Machine-learning estimates, not calculations

3C-SiC in F-43m, Cl on C's site next to Mo on Si's site; estimated hybrid DFT (HSE06) (remark: shallow levels aren't counted); (2+/1+) defect level above the top of the valence band 1.71 eV
monoclinic HfO₂ in #14, complex of a Be interstitial and a Sn-for-Hf substitution (Beᵢ–Sn_Hf); ML-estimated hybrid DFT (HSE06); association energy ((Sn_Hf-Beᵢ)⁰ from Sn_Hf⁰ + Beᵢ⁰, > 0 is attractive) 1.25 eV
Al₂O₃ in #167, migration of the C_O–Vac_O pair, corundum, 2+ charge state; surrogate hybrid DFT (HSE06); migration barrier 2.65 eV